A machine-learned model estimated all of the following values to approximate the stated functional; they are not calculations or measurements. Some random noise has been added.

We consider an interstitial Ru atom at the interface between Sc and Ge(001) (remark: an idealized interface), for which the ML-predicted r2SCAN interface segregation energy (lowest-energy interface site minus semiconductor bulk site) is about -2.10 eV.
[ML-predicted HSE06] The pairing energy (isolated neutral defects minus neutral pair, positive if bound) for Ge (Fd-3m) with Ti substituting for Ge sitting right next to one W atom in an interstitial position is 1.7 eV.
Note that the ML-predicted HSE06 binding energy (energy released when two neutral defects form a neutral pair) for an interstitial Sc atom taken up by a vacancy on the Zn sublattice in ZnO (P63mc) is 8.0 eV.
Going by ML-predicted HSE06, the neutral-pair binding energy (positive when the pair is more stable than its separate neutral parts) for a pair of adjacent defects in hexagonal La2O3 comprising one Ta atom in place of a host La atom and the Zn-on-La substitution should be about 4.01 eV.
Applied to the Zn_Ti substitutional defect next to the Y-on-Ti substitution in TiO2 (P42/mnm), ML-predicted HSE06 gives the defect binding energy (pair and separate parts all uncharged, positive means bound) as 0.3 eV.
Checked the ML-predicted HSE06 pairing energy (isolated neutral defects minus neutral pair, positive if bound) for Sn on the Ge sublattice paired with one Na atom in an interstitial position at nearest-neighbour distance in SiGe and got 0.1 eV.
Modelling CuZn(110) in contact with GaN(10-10) (wurtzite structure) across an interface containing O at 1/4 monolayer coverage (remark: not checked against measurements) with ML-predicted r2SCAN, one finds that the relaxed film-substrate work of separation is 1.35 J/m2.
Question: For Pd at an interstitial site trapped at the La monovacancy in hexagonal La2O3, what is the defect binding energy (pair and separate parts all uncharged, positive means bound) in ML-predicted HSE06? Answer: 6.0 eV.
The value we adopt for the ML-predicted r2SCAN interface segregation energy (referenced to the dopant inside the semiconductor, negative if the best interface site attracts it) of a single vanadium interstitial at the junction of CuS2 and Si(001) (remark: an idealized interface) is about -2.84 eV.
If you need the complex binding energy (sum of the two neutral formation energies minus that of the neutral pair) for the nearest-neighbour configuration of Sr on the Sn sublattice and a vacancy on the Sn sublattice in SnO2, ML-predicted HSE06 gives -0.32 eV.
